Approximate values: calculated results with some random noise added.

Based on approximate HSE06, the (0/+) defect level below the bottom of the conduction band for a complex of an Al-site vacancy and a H interstitial (V_Al–H_i) in α-alumina (#167) (remark: the host may rearrange around v_Al–H_i(+1)) is estimated at about 7.36 eV.
When Cl migration by the interstitial mechanism in ZnTe (F-43m, zinc-blende, charge +1) (remark: The final single points moved r2SCAN's barrier by -0.15 eV, so it depends on the k-points, or on which electronic state a run finds) is treated with approximate r2SCAN, the E_mig for 3D diffusion is about 0.8 eV.
If approximate HSE06 is used for Al on Hf's site next to Ta on Hf's site in HfO2 (Pca21) (remark: some electrons of Al_Hf–Ta_Hf(-6) may be the host's own; Al_Hf–Ta_Hf(-6) may not be converged), the resulting metastable (7-/6-) defect level below the bottom of the conduction band is -0.30 eV.
For S in place of Ge or Si at the interface of Ge on Si0.25Ge0.75(001) (1.59×10¹⁴ per cm²) (remark: the alloy is an ordered stand-in), approximate r2SCAN gives the relative energy (Ge site in the 2nd atomic layer of Si0.25Ge0.75 vs. main interface site) as about 0.0 eV.
The approximate HSE06 prediction for the pair binding energy (neutral defects, > 0 is attractive) of a complex of substitutional La on the Hf site and a H interstitial (La_Hf–H_i) in hafnon (hafnium silicate) is 6.1 eV.
The segregation energy from bulk Ge for C in place of Ge or Si at the interface of Ge on Si0.25Ge0.75(001) (1.59×10¹⁴ per cm²) (remark: the alloy is an ordered stand-in), according to approximate HSE06, is about -0.1 eV.
The entry for C on Ga's site next to interstitial F in wurtzite GaN (P63mc) (remark: C_Ga–F_i can rearrange into a lower defect; F_i can rearrange into a lower defect) records the approximate HSE06 pair binding energy (neutral defects, > 0 is attractive) as about 4.1 eV.
The table lists the approximate PBE0 pair binding energy ((C_O-Si_Hf)^+ from C_O^+ + Si_Hf^0, > 0 is attractive) for a complex of substitutional C on the O site and substitutional Si on the Hf site (CO–SiHf) in ferroelectric orthorhombic hafnium oxide as 2.46 eV.
Within approximate r2SCAN, the formation energy of a vacancy for V_Mo-mediated Mn_Mo diffusion in bcc molybdenum comes to 3.1 eV.
In the case of aluminum incorporated in the film on the silicon site surrounded by 5 titanium and 3 silicon atoms (site 5) in sample 1 of silicon contacted with amorphous Ti0.50Si0.50, the segregation energy E_seg from the bulk from approximate HSE06 with spin–orbit coupling is about -1.23 eV.
Turning to As incorporated on Ge or Si sites at the boundary between the Si0.5Ge0.5 layer and the underlying Si(111) (1.95·10¹⁴ at./cm²) (remark: the alloy is an ordered stand-in), the approximate r2SCAN segregation energy from bulk Si amounts to about 0.0 eV.
What does approximate r2SCAN with HSE06 band edges give for the n-type Schottky barrier of a NbPtSi/Si (110) Schottky contact (remark: this method failed its lab check)? 0.7 eV.
